Estimates for ideal, clean interfaces

ML-r2SCAN+rVV10 gives cubic YB12(111) grown on orthorhombic PtF4(010) (remark: this method failed a lab check: work of separation) a work of separation per unit area of 4.29 J/m².

ML-r2SCAN+rVV10 gives hexagonal Y5Ge3(0001) grown on hexagonal Mg(0001) a work of separation per unit area of 1.47 J/m².

ML-r2SCAN+rVV10 predicts that cubic Co2MnSn(100) grown on orthorhombic PbZrO3(001) (remark: this method failed a lab check: work of separation) has a work of separation per unit area of 2.35 J/m².

ML-r2SCAN+rVV10 predicts that Pm-3m KMnF3(100) on P-43m Cu3TaTe4(100) has a work of separation per unit area of 0.68 J/m².

ML-r2SCAN+rVV10 predicts that orthorhombic HfSi2(021) grown on cubic Au(100) has a work of separation per unit area of 2.61 J/m².

ML-r2SCAN+rVV10 gives P63/mmc Tl(10-10) on P2/c GdTaO4(001) (remark: this method failed a lab check: work of separation) a work of separation per unit area of 0.5 J/m².

ML-r2SCAN+rVV10 gives Ibam Ti6Ge5(010) on P4/mmm MnPt(001) a work of separation per unit area of 3.45 J/m².

ML-r2SCAN+rVV10 predicts that orthorhombic NiB(010) grown on tetragonal AgAlSe2(101) (remark: this method failed a lab check: work of separation) has a work of separation per unit area of 1.29 J/m².

ML-r2SCAN+rVV10 gives hexagonal PtSn(10-10) grown on cubic Ni(111) a work of separation per unit area of 2.68 J/m².

ML-r2SCAN+rVV10 gives orthorhombic Al4CO4(110) grown on orthorhombic SrCaGe(100) a work of separation per unit area of 1.54 J/m².

ML-r2SCAN+rVV10 gives P-6m2 WC(10-10) on P6/mmm BaAg5(0001) a work of separation per unit area of 2.42 J/m².

ML-r2SCAN+rVV10 predicts that cubic TmAu(100) grown on cubic Cu(110) has a work of separation per unit area of 3.21 J/m².

ML-r2SCAN+rVV10 gives cubic Ir(111) grown on tetragonal K2PdCl4(001) (remark: this method failed a lab check: work of separation) a work of separation per unit area of 0.37 J/m².

ML-r2SCAN+rVV10 predicts that cubic HfMo2(100) grown on tetragonal AgGaS2(101) (remark: this method failed a lab check: work of separation) has a work of separation per unit area of 2.88 J/m².

ML-r2SCAN+rVV10 gives tetragonal Nb5Si3(110) grown on hexagonal WC(11-20) a work of separation per unit area of 4.36 J/m².

ML-r2SCAN+rVV10 gives tetragonal PaAs2(001) grown on orthorhombic SrBi2Ta2O9(100) (remark: this method failed a lab check: work of separation) a work of separation per unit area of 2.3 J/m².

ML-r2SCAN+rVV10 gives cubic TbZn(100) grown on cubic Mo3Al2C(100) a work of separation per unit area of 3.95 J/m².

ML-r2SCAN+rVV10 predicts that cubic LaRh2(111) grown on triclinic CaGe2O5(010) (remark: this method failed a lab check: work of separation) has a work of separation per unit area of 1.4 J/m².

ML-r2SCAN+rVV10 gives tetragonal MnIr(110) grown on hexagonal Ti3Se4(10-10) a work of separation per unit area of 2.14 J/m².

ML-r2SCAN+rVV10 predicts that monoclinic Pt3Si(11-1) grown on cubic GaAs(110) (remark: this method failed a lab check: work of separation) has a work of separation per unit area of 1.86 J/m².

ML-r2SCAN+rVV10 predicts that cubic CuS2(100) grown on cubic ScS(100) has a work of separation per unit area of 2 J/m².

ML-r2SCAN+rVV10 gives P63/mmc WS2(0001) on Fm-3m ZrO2(111) a work of separation per unit area of 0.34 J/m².

ML-r2SCAN+rVV10 gives trigonal V6C5(0001) grown on cubic Ti3InN(111) a work of separation per unit area of 5.45 J/m².

ML-r2SCAN+rVV10 gives cubic Nb(100) grown on tetragonal Hf2Si(001) a work of separation per unit area of 4.85 J/m².

ML-r2SCAN+rVV10 gives Pm-3n W(100) on P2/c ScNbO4(110) (remark: this method failed a lab check: work of separation) a work of separation per unit area of 2.4 J/m².

ML-r2SCAN+rVV10 gives cubic Cr(100) grown on tetragonal NbRu(101) a work of separation per unit area of 3.67 J/m².

ML-r2SCAN+rVV10 predicts that orthorhombic Ru4Si3(001) grown on orthorhombic Cu3Al(021) has a work of separation per unit area of 3.95 J/m².

ML-r2SCAN+rVV10 gives tetragonal Co2B(101) grown on monoclinic BiVO4(110) (remark: this method failed a lab check: work of separation) a work of separation per unit area of 1.28 J/m².

ML-r2SCAN+rVV10 gives monoclinic As2Te3(001) grown on InSe(0001) [P-6m2] a work of separation per unit area of 0.24 J/m².

ML-r2SCAN+rVV10 predicts that Cmcm YGe(001) on Pm-3m K3OI(100) (remark: this method failed a lab check: work of separation) has a work of separation per unit area of 1.7 J/m².

ML-r2SCAN+rVV10 gives tetragonal W2B(101) grown on hexagonal Ti(10-10) a work of separation per unit area of 5.6 J/m².

ML-r2SCAN+rVV10 gives hexagonal Ti2AlC(0001) grown on cubic Cs2GeF6(111) (remark: this method failed a lab check: work of separation) a work of separation per unit area of 2.75 J/m².